Properties predicted by machine learning for real and hypothetical materials

Within ML-HSE06, CoO8Pt3Tl in P21/m (remark: without LO-TO splitting) is found to have a highest zone-center phonon frequency of 664 cm⁻¹.
Within ML-r²SCAN, CuNiP in P4/nmm (remark: without LO-TO splitting) is found to have a highest zone-center phonon frequency of 390 cm⁻¹.
CeO6OsSr2 in P21/c was studied in ML-r²SCANh (remark: without LO-TO splitting), where its highest zone-center phonon frequency equals 728 cm⁻¹.
Within ML-r²SCAN, Al8Ga4NiRu2 in P-1 (remark: without LO-TO splitting) is found to have a highest zone-center phonon frequency of 398 cm⁻¹.
zircon-type lanthanum(III) phosphate was studied in ML-r²SCAN (remark: without LO-TO splitting), where its highest zone-center phonon frequency equals 1043 cm⁻¹.
MgNi2 in Fddd was studied in ML-r²SCAN (remark: without LO-TO splitting), where its highest zone-center phonon frequency equals 340 cm⁻¹.
Within ML-r²SCAN, HfInO6Ta in P42nm (remark: without LO-TO splitting) is found to have a highest zone-center phonon frequency of 824 cm⁻¹.
Within ML-r²SCAN, BaO4SrZr in I4mm (remark: without LO-TO splitting) is found to have a highest zone-center phonon frequency of 602 cm⁻¹.
BaTi2O5 (BT2) in P21/c was studied in ML-r²SCANh (remark: without LO-TO splitting), where its highest zone-center phonon frequency equals 878 cm⁻¹.
H2N2OSc2 in P-3m1 was studied in ML-r²SCAN (remark: without LO-TO splitting), where its highest zone-center phonon frequency equals 3442 cm⁻¹.
Within ML-r²SCAN, AgEuGeO4 in Pnma (remark: without LO-TO splitting) is found to have a highest zone-center phonon frequency of 795 cm⁻¹.
Within ML-r²SCAN, AgNa2O4Ta in P2/m (remark: without LO-TO splitting) is found to have a highest zone-center phonon frequency of 741 cm⁻¹.
Pd3Th in P63/mmc was studied in ML-r²SCAN (remark: without LO-TO splitting), where its highest zone-center phonon frequency equals 167 cm⁻¹.
Within ML-r²SCANh, Ge4Se15Sn2 in Cmcm (remark: without LO-TO splitting) is found to have a highest zone-center phonon frequency of 327 cm⁻¹.
Within ML-HSE06, Mo2O6Zn in P1 (remark: without LO-TO splitting) is found to have a highest zone-center phonon frequency of 888 cm⁻¹.
La2O4Zn in Imm2 was studied in ML-r²SCANh (remark: without LO-TO splitting), where its highest zone-center phonon frequency equals 615 cm⁻¹.
Within ML-r²SCAN+rVV10, C20H15N3O in P4/nbm (remark: without LO-TO splitting) is found to have a highest zone-center phonon frequency of 3379 cm⁻¹.
Within ML-r²SCAN, B3CrGe5LuTc6 in R-3m (remark: without LO-TO splitting) is found to have a highest zone-center phonon frequency of 651 cm⁻¹.
Ba2FeO5Y in Cmc21 was studied in ML-r²SCAN+U (remark: without LO-TO splitting), where its highest zone-center phonon frequency equals 645 cm⁻¹.
AlLiMg2O4 in Cmmm was studied in ML-r²SCAN+rVV10 (remark: without LO-TO splitting), where its highest zone-center phonon frequency equals 701 cm⁻¹.
IrLi4O5 in P-1 was studied in ML-r²SCAN (remark: without LO-TO splitting), where its highest zone-center phonon frequency equals 735 cm⁻¹.
Within ML-r²SCAN, BaPt2O5 in P1 (remark: without LO-TO splitting) is found to have a highest zone-center phonon frequency of 677 cm⁻¹.
Within ML-r²SCAN+U, AlBa2F11Mn2 in P32 (remark: without LO-TO splitting) is found to have a highest zone-center phonon frequency of 633 cm⁻¹.
BrCaI3NaRb in P21/c was studied in ML-r²SCAN (remark: without LO-TO splitting), where its highest zone-center phonon frequency equals 206 cm⁻¹.
Within ML-r²SCAN+rVV10, SnI2 (stannous iodide) in P-3m1 (remark: without LO-TO splitting) is found to have a highest zone-center phonon frequency of 128 cm⁻¹.
Ba2CaNiPd2O12 in P-6 was studied in ML-r²SCAN+U (remark: without LO-TO splitting), where its highest zone-center phonon frequency equals 759 cm⁻¹.
Within ML-r²SCAN, LaCoH6 in R-3m (remark: without LO-TO splitting) is found to have a highest zone-center phonon frequency of 1887 cm⁻¹.
Within ML-r²SCAN, Sr2YMn2FeO9 in P-3c1 (remark: without LO-TO splitting) is found to have a highest zone-center phonon frequency of 730 cm⁻¹.
Within ML-r²SCAN+rVV10, F6PdV in P21/c (remark: without LO-TO splitting) is found to have a highest zone-center phonon frequency of 629 cm⁻¹.
Within ML-r²SCAN+U, Al8Ca3MoO16 in P1 (remark: without LO-TO splitting) is found to have a highest zone-center phonon frequency of 886 cm⁻¹.
CoSi2Y in R-3m was studied in ML-r²SCAN (remark: without LO-TO splitting), where its highest zone-center phonon frequency equals 428 cm⁻¹.
Cl9Er2Rb3 in P-3m1 was studied in ML-r²SCAN+rVV10 (remark: without LO-TO splitting), where its highest zone-center phonon frequency equals 316 cm⁻¹.